ML-r2SCAN meta-GGA gives tetragonal AlRuCoHf [P4mm, #99] a reflectivity (550 nm) of 47.5 %.